Properties predicted by machine learning.

## ScV3S8I8N12 [P-1]
ML-r²SCAN+rVV10 results
electron effective mass m*: 8.7 m_0

## Rb2SrSiO4 [I-4], (100) surface
ML-r²SCAN results
valence band maximum below the vacuum level: 4.43 eV

## amorphous Ti45Y32Ta23 oxide
ML-r²SCAN+rVV10 results
remark: a learned potential made the glass
density: 5.55 g cm⁻³

## NbSiB [Pmmm, no. 47], B vacancy (V_B) diffusion, path: the easiest
ML-r²SCAN on a learned potential's paths results
migration barrier: 1.37 eV

## lead zirconate/sodium antimonate on a (001) SrTiO3 substrate
an ML model of a dielectric-dependent hybrid with spin–orbit coupling results
remark: this method failed a lab check
valence band offset (PbZrO3 relative to NaSbO3): 1.73 eV

## Cs2RuH8 [C2/c, no. 15], (40-1) slab, from the bulk band edges
ML-HSE results
valence band maximum below the vacuum level: 5.28 eV

## Be3Ge7 [Im-3m, no. 229]
ML-r²SCAN results
elastic shear modulus: 21.3 GPa

## K3P2 [C2/c, no. 15], (11-1) slab
ML-r²SCAN+rVV10 results
E_vac − EF: 1.77 eV

## yttrium oxide chloride [Pbca, no. 61]
ML-r²SCAN results
elastic shear modulus: 33.7 GPa

## ruthenium(0001)/monolayer WSSe (Se side down)
ML-r²SCAN+rVV10 results
unrelaxed work of separation W_sep: 1.27 J/m²

## AlSb/CdS on GaSb(110)
ML-HSE06 with spin–orbit coupling results
remark: this method failed a lab check
conduction band offset (CdS relative to AlSb): -1.28 eV

## LiTa3O8 [Pmma, no. 51], (012) slab
ML-r²SCAN results
valence band maximum below the vacuum level: 7.65 eV

## Fddd InOF(101) on Fm-3m CaS(100)
ML-r²SCAN+rVV10 with HSE06 band edges results
valence band offset (InOF relative to CaS): -2.14 eV

## MgGa3 [P63/mmc, no. 194], (0001) slab
ML-r²SCAN results
E_vac − EF: 3.96 eV

## Cs3Tc(O2)4 [I-42m]
ML-HSE results
electronic contribution to the dielectric constant: 2.69

## NiYB [P-62m]
ML-r²SCAN results
resistivity ρ at 300 K: 55 μΩ cm